Learned estimates of DFT results for known or invented materials (not simulated directly)

When BF10PSn (C2/m, monoclinic) is calculated with ML-r²SCAN, the valence-band hole effective mass is 4.8 mₑ.

When O5PbSi2 (P2_1/c, monoclinic) is calculated with ML-r²SCAN, the valence-band hole effective mass is 4.7 mₑ.

When Cs2ReBr2Cl4 (I4/mmm) is calculated with ML-r2SCAN+rVV10, the valence-band hole effective mass is 3.4 mₑ.

When Ba3Cr(BO3)3 (R-3) is calculated with ML-r2SCAN+U+rVV10, the valence-band hole effective mass is 11.1 mₑ.

We ran ML-r²SCAN on Mg11BeSi12As24 (P1) and found that its valence-band hole effective mass is 0.62 mₑ.

We ran ML-r²SCAN on AlHO (F-43m) and found that its valence-band hole effective mass is 1.71 mₑ.

When K3O3SeV (R3c, rhombohedral) is calculated with ML-r2SCAN+rVV10, the valence-band hole effective mass is 12.3 mₑ.

We ran ML-r2SCAN+rVV10 on RbH21C22Br4N6O24 (P-1, triclinic) and found that its valence-band hole effective mass is 12.1 mₑ.

When Ce3O8Pu (I-42d, tetragonal) is calculated with ML-r²SCAN, the valence-band hole effective mass is 5.0 mₑ.

We ran ML-r²SCAN on AcF21Hf3Li3Rb3 (C2, monoclinic) and found that its valence-band hole effective mass is 30.8 mₑ.

We ran ML-r²SCAN on Cs3F10MgOPb2 (P-1, triclinic) and found that its valence-band hole effective mass is 4.9 mₑ.

We ran ML-r2SCAN+U on CrCs3FeKO8 (P3m1, trigonal) and found that its valence-band hole effective mass is 15.3 mₑ.

When lanthanum niobate (LaNbO4) (P3_121, trigonal) is calculated with ML-r2SCAN+rVV10, the valence-band hole effective mass is 3.9 mₑ.

We ran ML-r2SCAN+rVV10 on ordered In0.25Ga0.75Se (P3m1, trigonal) and found that its valence-band hole effective mass is 0.43 mₑ.

We ran ML-r2SCAN+rVV10 on Cs2LiSb (Cmcm, orthorhombic) and found that its valence-band hole effective mass is 2.88 mₑ.

When C15H13BrN2O (P2_1, monoclinic) is calculated with ML-r2SCAN+rVV10, the valence-band hole effective mass is 8.5 mₑ.

When Cl6HgKTl (P312, trigonal) is calculated with ML-r2SCAN+rVV10, the valence-band hole effective mass is 7.5 mₑ.

We ran ML-r²SCAN on Bi2O2S2Zn (R-3m, rhombohedral) and found that its valence-band hole effective mass is 0.81 mₑ.

When H6IrNa2O6 (P-1, triclinic) is calculated with ML-r2SCAN+rVV10, the valence-band hole effective mass is 8.6 mₑ.

We ran ML-HSE06 with spin-orbit coupling where it matters, averaged at 300 K, over all directions on Al3CuP2Te2 (Pmc2_1, orthorhombic) (carriers: holes) and found that its avg. m_h* at the HSE06 level is 0.51 mₑ.

When C8H20N6O4S2 (P-1, triclinic) is calculated with ML-r2SCAN+rVV10, the valence-band hole effective mass is 8.5 mₑ.

When FeO4SrY (I4mm, tetragonal) is calculated with ML-r2SCAN+U, the valence-band hole effective mass is 1.05 mₑ.

When BeH4Na2 (Pnma, orthorhombic) is calculated with ML-r²SCAN, the valence-band hole effective mass is 2.31 mₑ.

We ran ML-r2SCAN+rVV10 on C14H12CuF2O6 (P2_1/c, monoclinic) and found that its valence-band hole effective mass is 16.3 mₑ.